- BiSc3(BO3)4 (C2/c): ML-r²SCAN hole mass 2.63 m_e
- Ag2InSbO6 (Pc): ML-HSE06 with spin-orbit coupling where it matters, averaged at 300 K, over all directions mean hole mass in HSE06 4.6 mₑ
- Bi2ZnPdO6 (P2_1/c): ML-r²SCAN hole mass 2.21 m_e
- Fr3LuF6 (I4/m): ML-r²SCAN hole mass 9.8 m_e
- Pr6Mo2Se3O12 (R-3): ML-r²SCAN hole mass 2.07 m_e
- MnPtSO6 (P-31c): ML-r2SCAN+U hole mass 4.7 m_e
- Cs8NpPa3O16 (P1): ML-r²SCAN hole mass 10.8 m_e
- SrSbS2Cl (P2_1/m): ML-r2SCAN+rVV10 hole mass 0.76 m_e
- C10H12N6O2 (P2_1/c): ML-r2SCAN+rVV10 hole mass 6.0 m_e
- Cu3Mg16O19 (R-3): ML-r2SCAN+U hole mass 12.4 m_e
- MgZn3Cu2Ge3O12 (P4_122): ML-r²SCAN hole mass 9.8 m_e
- K2Sr3Br8 (C2/m): ML-r2SCAN+rVV10 hole mass 7.2 m_e
- Pa2Zn4Cd2PbCl15 (C2/m): ML-r2SCAN+rVV10 hole mass 20.4 m_e
- Cs2Tl2SnCl6 (C2/m): ML-r2SCAN+rVV10 hole mass 1.88 m_e
- UNBr (P4/nmm): ML-r²SCAN hole mass 5.6 m_e
- Cs2PaNp2S6 (C2/m): ML-r2SCAN+rVV10 hole mass 21.2 m_e
- AcLaAs2S2 (R32): ML-r²SCAN hole mass 0.59 m_e
- In2ZrF6 (R-3): ML-r2SCAN+rVV10 hole mass 1.30 m_e
- SrNpZrO6 (P-31c): ML-r²SCAN hole mass 24.7 m_e
- CaSn2P2 (P6_3/mmc): ML-r2SCAN+rVV10 hole mass 0.258 m_e
- Sr7H12At2 (P4/nmm): ML-r²SCAN hole mass 1.22 m_e
- La2MgCeO6 (R-3): ML-r²SCAN hole mass 2.17 m_e
- Sn3Ir2Se3 (R-3): ML-r²SCAN hole mass 0.184 m_e
- Ca3Ti6CoPb3O19 (P2_1): ML-r2SCAN+U hole mass 4.5 m_e